Learned estimates of DFT results for known or invented materials (not simulated directly):

Crystal; Symmetry; Theory; Splitting of the top two valence bands [eV]
cubic Sr₂YNbO₆; Fm3̄m; ML-DFT (r2SCAN); 0.002
hexagonal PmAlO₃; P6₃/mmc; ML-DFT (r2SCAN); 0.282
Ta(FH3)(O3)2; P-1; ML-r2SCAN+rVV10; 0.020
trigonal YPtNbO₆; P3̄1c; ML-DFT (r2SCAN); 0.001
orthorhombic Ag₂SbBS₄; Pmn2₁; ML-DFT (r2SCAN); 0.011
cubic K₂LaIO₆; Fm3̄m; ML-DFT (r2SCAN); 0.000
monoclinic Cs₃LaY₂S₆; C2/m; ML-r2SCAN+rVV10; 0.001
rhombohedral CsK₂BiTe₃; R3̄m; ML-r2SCAN+rVV10; 0.011
rhombohedral Fr₃Cu₃As₂; R3̄m; ML-r2SCAN+rVV10; 0.021
tetragonal CaSeO₄; I4₁/a; ML-DFT (r2SCAN); 0.000
monoclinic Sr₂RhSbO₆; P2₁/c; ML-DFT (r2SCAN); 0.001
monoclinic Gd(OH)S; P2₁/m; ML-DFT (r2SCAN); 0.229
Bi6CaO8(SO4)2; C2; ML-DFT (r2SCAN); 0.051
tetragonal K₇Hg₃AuI₁₆; I4₁/acd; ML-r2SCAN+rVV10; 0.005
SrCaSi; Pnma; ML-DFT (r2SCAN); 0.006
triclinic C₂₄H₂₀Cl₄O₄; P1̄; ML-r2SCAN+rVV10; 0.031